Estimates, from a fitted model

ML-estimated band gap energy [eV]
CsLuO3Zn (Cmcm) = 4.46
Na2Cd3SiSnS8 = 2.80
FeAsO0.04Se0.96 = 0.27
La0.7Nd0.3GeSbO6 = 4.53
IrC2S2N2 = 2.62
Sn0.9In0.1S (Pnma) = 1.10
Cs2SeI6 = 1.30
SnLi2BaTe4 = 1.14
SiH7Se4Cl3 (P21/c) = 4.00
Pd0.92Pt0.08S = 0.87
Ho0.71Bi0.29OI = 2.65
CsCu4H4I0.95N2Cl0.05O3 = 2.35
BaSO3 = 5.89
ScPSe = 0.80
Ga0.5In0.5As0.28Sb0.72 = 0.38
InCuSr2Sb2 = 0.58
GaZnGeP3 = 1.92
LiNb0.18Ta0.82O3 = 4.19
Cu0.5N0.5 (Fm-3m) = 1.41
MoGdSr2O6 = 1.22
La2In0.033Al0.297SbS5 = 1.91
Rb2PdC1.8N0.2 = 2.65
Ga8S3.65Te11.35 (C2/c) = 1.32
CuBaSO = 1.51
Ba0.51Li0.49NbO3 = 3.32
CdO0.4S0.6 = 1.99
Cs0.5Rb0.5I (P63mc) = 5.67
ZnCsSbSe3 = 1.86
In0.8Ga0.2As0.3P0.7 = 1.35
YNaSeO = 3.80
Zn3Sr2Ba2Ge2S11 = 3.19
Ag2.01Na0.99Sb = 0.61